Ag(110)–monolayer SnSe2 interface
functional: ML-r2SCAN+rVV10 with HSE06 band edges
remark: this method failed a lab check
electron barrier: 0.0 eV

monolayer SnSe2 on Nb(110)
functional: ML-r2SCAN+rVV10 with HSE06 band edges
remark: this method failed a lab check
electron barrier: 0.6 eV

NbN(100)–monolayer WSi2N4 interface
functional: ML-r2SCAN+rVV10 with HSE06 band edges
remark: this method failed a lab check
electron barrier: 0.1 eV

NiTe2–monolayer SnS2 interface
functional: ML-r2SCAN+rVV10 with HSE06 band edges
remark: this method failed a lab check
electron barrier: 0.3 eV

Os(0001)–monolayer PdSe2 interface
functional: ML-r2SCAN+rVV10 with HSE06 band edges
remark: this method failed a lab check
electron barrier: 1.1 eV

NbSe2–monolayer WSe2 interface
functional: ML-r2SCAN+rVV10 with HSE06 band edges
remark: this method failed a lab check
electron barrier: 1.8 eV

TiSe2–monolayer BiOCl interface
functional: ML-r2SCAN+rVV10 with HSE06 band edges
remark: this method failed a lab check
electron barrier: 0.8 eV

PdBi2–monolayer ZrNCl interface
functional: ML-r2SCAN+rVV10 with HSE06 band edges
remark: this method failed a lab check
electron barrier: 0.1 eV

Cu(111)–monolayer PdS2 interface
functional: ML-r2SCAN+rVV10 with HSE06 band edges
remark: this method failed a lab check
electron barrier: 0.6 eV

Cu(111)–monolayer antimonene interface
functional: ML-r2SCAN+rVV10 with HSE06 band edges
remark: this method failed a lab check
electron barrier: 0.7 eV

Tl(0001)–monolayer HfS2 interface
functional: ML-r2SCAN+rVV10 with HSE06 band edges
remark: this method failed a lab check
electron barrier: 0.2 eV

monolayer WSSe (S side down) on HfSiS
functional: ML-r2SCAN+rVV10 with HSE06 band edges
remark: this method failed a lab check
electron barrier: 0.8 eV

NiAl(110)–monolayer HfSe2 interface
functional: ML-r2SCAN+rVV10 with HSE06 band edges
remark: this method failed a lab check
electron barrier: 0.2 eV

CoSi2(111)–monolayer GeS interface
functional: ML-r2SCAN+rVV10 with HSE06 band edges
remark: this method failed a lab check
electron barrier: 1.3 eV

monolayer BiOBr on Bi(0001)
functional: ML-r2SCAN+rVV10 with HSE06 band edges
remark: this method failed a lab check
electron barrier: -0.3 eV

AuAl2(111)–monolayer PbI2 interface
functional: ML-r2SCAN+rVV10 with HSE06 band edges
remark: this method failed a lab check
electron barrier: -0.2 eV